compound, space group, method, remark, result
Sn(100) in contact with BiOCl(001) (matlockite type), -, ML-r²SCAN+rVV10 with HSE06 band edges, -, Φ_Bn -0.08 eV
germanium(II) sulfide, "P-1, #2", ML-r2SCAN meta-GGA, -, shear modulus 15.7 GPa
film of a-Ta0.6La0.4O2.1 on GaN, -, ML-r²SCAN with hybrid band edges, a learned potential made the glass; this method failed a lab check, conduction band offset of the insulator with respect to the semiconductor 1.69 eV
amorphous Mg45Te55, -, ML-r²SCAN+rVV10, a learned potential made the glass, ΔE_f -0.83 eV per atom
Ti3P (10-10), "P6322, #182", ML-r2SCAN meta-GGA, -, E_surf 2.15 J m⁻²
glassy Ga0.84Ge0.16O1.58, -, ML-r2SCAN meta-GGA, a learned potential made the glass, static k value 10.8
"glassy SiCaOxNy (Si:Ca = 95:5, O:N = 41:59)", -, ML-r2SCAN meta-GGA, a learned potential made the glass, static k value 7.20
Ba2[Ni(OH)4](SO4), "I-4, #82", ML-r2SCAN meta-GGA, -, ΔE_f -1.87 eV per atom